| compound | symmetry | theory | result |
|---|---|---|---|
| YCrW2O8 | P2/c | ML-HSE06 hybrid DFT | ion-clamped dielectric constant 5.56 |
| RbCO2N5 | Cc | ML-r2SCAN meta-GGA | r2SCAN high-frequency relative permittivity 2.47 |
| CsReO2Cl4 | P-1 | ML-HSE06 hybrid DFT | ion-clamped dielectric constant 3.02 |
| RbMoO3Cl | P21/c | ML-HSE06 hybrid DFT | ion-clamped dielectric constant 2.85 |
| Ga4AsP3 | I-42m | ML-r2SCAN meta-GGA | r2SCAN high-frequency relative permittivity 9.8 |
| Li3MgAsN2 | Pbcn | ML-r2SCAN meta-GGA | ion-clamped dielectric constant 6.18 |
| SrTiO2(TeO3) | P-1 | ML-r2SCANh | ion-clamped dielectric constant 4.15 |
| CdInSbTe | R3m | ML-r2SCAN meta-GGA | r2SCAN high-frequency relative permittivity 11.0 |
| Tm2BiScO6 | R-3 | ML-r2SCAN meta-GGA | ion-clamped dielectric constant 4.77 |
| La2Sc4GePb6O17 | P63mc | ML-r2SCAN meta-GGA | r2SCAN high-frequency relative permittivity 5.12 |
| Sm4GaSbS9 | Aea2 | ML-HSE06 hybrid DFT | ion-clamped dielectric constant 6.73 |
| Li2TiNbGe2O8(PO4) | Cc | ML-PBE0 | ion-clamped dielectric constant 3.36 |
| RhHf6Mo11O48 | Cm | ML-r2SCAN meta-GGA | r2SCAN high-frequency relative permittivity 3.92 |
| LuAlO3 | P63/mmc | ML-r2SCAN meta-GGA | r2SCAN high-frequency relative permittivity 3.57 |
| CsAlBr4 | Pnma | ML-HSE06 hybrid DFT | ion-clamped dielectric constant 2.71 |
| SrLaMnNbO6 | P21 | ML-r2SCAN meta-GGA | r2SCAN high-frequency relative permittivity 4.95 |